Machine-learning estimates, not calculations

When the (P(Hf) + Vac(O)) complex in HfO₂ in No. 29 is calculated with ML-estimated DFT-HSE06 (remark: shallow levels aren't counted), the E_CBM - E(-5/-3) is 0.7 eV.
We ran ML-DFT-HSE06 on Ca on Mg's site next to S on O's site in MgO in Fm-3m (remark: shallow levels aren't counted) and found that its E_CBM - E(+3/+4) is 6.4 eV.
We ran surrogate DFT-HSE06 on the (F(O) + Clᵢ) complex in anatase (O₂Ti) (remark: shallow levels aren't counted) and found that its E_CBM - E(0/+1) is 0.57 eV.
We ran estimated DFT-HSE06 on the (Cl(O) + Ta(Sc)) complex in bixbyite O₃Sc₂ (remark: shallow levels aren't counted) and found that its E_CBM - E(+1/+2) is 1.51 eV.
We ran ML-predicted DFT-HSE06 on the (Mo(Ga) + Beᵢ) complex in GaN (remark: shallow levels aren't counted) and found that its E_CBM - E(+3/+4) is 2.54 eV.
We ran ML-DFT-HSE06 on the (P(Zr) + Sr(Zr)) complex in monoclinic O₂Zr (remark: shallow levels aren't counted) and found that its E_CBM - E(-3/-1) is 0.64 eV.
When N on Si's site next to N on Si's site in zinc-blende SiGe in F-43m (an ordered alloy) is calculated with estimated DFT-HSE06 (remark: shallow levels aren't counted), the E_CBM - E(-1/0) is 0.05 eV.
When the (Nb(Al) + Feᵢ) complex in AlN is calculated with estimated DFT-HSE06 (remark: shallow levels aren't counted), the E_CBM - E(0/+1) is 1.86 eV.
We ran ML-DFT-HSE06 on a pair made of substitutional Mg and an interstitial vanadium atom in Si (remark: shallow levels aren't counted) and found that its E_CBM - E(-1/0) is 0.02 eV.